The following values are all machine-learning estimates of the named functional's results, rather than calculations or measurements. Some random noise has been added.

The ML-predicted HSE06 association energy (energy released on pairing, with all species neutral) for SiGe, ordered as zinc blende (the real alloy is random) with a single Ru interstitial sitting right next to substitutional Pt on the Ge site is 1.2 eV.
This section concerns Cu(111)/TiSi-ended Mn5Si3-type Ti5Si3(10-11) with Cl at 4.1 atoms per nm² between film and substrate (remark: this method has passed no lab check, and failed one on pairs that react), whose interfacial work of separation (both surfaces relaxed, impurity retained by the one that binds it more strongly) in ML-predicted r2SCAN+rVV10 is about 1.0 J/m2.
The interfacial work of separation that ML-predicted r2SCAN+rVV10 assigns to a layer of Zn(0001) on a substrate of MoSi2(110) (molybdenum disilicide structure) with Ti at a coverage of 0.77 ML sandwiched between them (remark: this method has passed no lab check, and failed one on pairs that react) is about 3.2 J/m².
Turning to a single Al interstitial in the interfacial region of YIn3/Si(001) (remark: an idealized interface), the ML-predicted r2SCAN segregation energy (final minus initial energy as the dopant leaves the semiconductor interior for the best interface site) amounts to -2.7 eV.
ML-predicted HSE06 defect-pair binding energy for the nearest-neighbour pair of the Mo_Hf substitutional defect and Co occupying one Hf site in monoclinic HfO2 (remark: all defects neutral): 1.50 eV.
